| crystal | space group | system | theory | result |
|---|---|---|---|---|
| Zr3In2Sn3B4O18 | C2/c, no. 15 | - | ML-DFT (r2SCAN) | effective mass (holes) 4.0 mₑ |
| Tl2PuO2Cl4 | C2/m, no. 12 | - | ML-r²SCAN+U | effective mass (holes) 2.21 mₑ |
| Be2(BO3)F | R-3c, no. 167 | - | ML-DFT (r2SCAN) | effective mass (holes) 2.43 mₑ |
| BaMg(AsO4)2 | P-1, no. 2 | - | ML-r²SCAN+U | effective mass (holes) 5.6 mₑ |
| copper gallium iridium oxide (Cu3Ga2IrO6) | C2/m, no. 12 | - | ML-r²SCAN+U | effective mass (holes) 2.63 mₑ |
| magnesium iridium fluoride (MgIrF6) | P-31c, no. 163 | - | ML-DFT (r2SCAN) | effective mass (holes) 19.6 mₑ |
| actinium plutonium oxide (Ac2PuO6) | Pnnm, no. 58 | - | ML-r²SCAN+U | effective mass (holes) 7.6 mₑ |
| PrFeSi2O7 | P21/c, no. 14 | - | ML-r²SCAN+U | effective mass (holes) 11.2 mₑ |
| cadmium tin iodide (CdSnI4) | P2/m, no. 10 | carriers: holes | ML-HSE06 with spin-orbit coupling where it matters, averaged at 300 K | avg. m_h* at the HSE06 level 0.85 mₑ |
| AgCu2TaSe4 | Pma2 | - | ML-DFT (r2SCAN) | effective mass (holes) 0.94 mₑ |
| Cs2Ti2Mn2VCl14 | C2/c | - | ML-r²SCAN+U+rVV10 | effective mass (holes) 13.2 mₑ |
| CsLiSiF6 | P312 | - | ML-DFT (r2SCAN) | effective mass (holes) 22.0 mₑ |
| silver cadmium fluoride (AgCdF3) | Pnma, no. 62 | - | ML-r²SCAN+U | effective mass (holes) 7.8 mₑ |
| Cd5OS4 | P-4m2, no. 115 | - | ML-r²SCAN+rVV10 | effective mass (holes) 1.15 mₑ |
| LiPbCoO4 | Imma | - | ML-DFT (r2SCAN) | effective mass (holes) 3.8 mₑ |
| Cs3KHf2ScCl15 | P2/c, no. 13 | - | ML-r²SCAN+rVV10 | effective mass (holes) 8.3 mₑ |
| lithium thallium chloride (LiTl3Cl6) | P21/c, no. 14 | - | ML-r²SCAN+rVV10 | effective mass (holes) 2.02 mₑ |
| SrY2H4O2 | I4/mmm, no. 139 | - | ML-DFT (r2SCAN) | effective mass (holes) 0.44 mₑ |
| C12H30Cl2In2NiO6 | P-1 | - | ML-r²SCAN+rVV10 | effective mass (holes) 20.3 mₑ |
| calcium yttrium arsenide (Ca3YAs3) | C2/c, no. 15 | - | ML-r²SCAN+rVV10 | effective mass (holes) 0.41 mₑ |
| calcium copper scandium oxide (Ca2Cu3ScO6) | P6322, no. 182 | - | ML-DFT (r2SCAN) | effective mass (holes) 5.1 mₑ |
| N13H14O3 | P-1 | - | ML-r²SCAN+rVV10 | effective mass (holes) 13.4 mₑ |
| Na2Sr10Ge4Se11O | P-1, no. 2 | - | ML-r²SCAN+rVV10 | effective mass (holes) 2.33 mₑ |
| AgYO2 | C2/c | - | ML-DFT (r2SCAN) | effective mass (holes) 1.84 mₑ |
| Zn(OH)I2·5H2O | P-1, no. 2 | - | ML-r²SCAN+rVV10 | effective mass (holes) 4.3 mₑ |
| GeSe3(VO4)6 | R3 | - | ML-DFT (r2SCAN) | effective mass (holes) 8.4 mₑ |
| EuSb3(PO4)4 | R3, no. 146 | - | ML-r²SCAN+U | effective mass (holes) 8.6 mₑ |
| YLaO3 | R-3c | - | ML-DFT (r2SCAN) | effective mass (holes) 1.41 mₑ |
| CsCu2SbCl6 | R-3 | - | ML-r²SCAN+rVV10 | effective mass (holes) 18.9 mₑ |
| potassium rubidium lithium selenide (K2RbLiSe6) | Cmc21, no. 36 | - | ML-r²SCAN+rVV10 | effective mass (holes) 2.38 mₑ |
| C16H24B2S2 | P-1 | - | ML-r²SCAN+rVV10 | effective mass (holes) 5.7 mₑ |
| C44H22F4P4 | P-1 | - | ML-r²SCAN+rVV10 | effective mass (holes) 4.1 mₑ |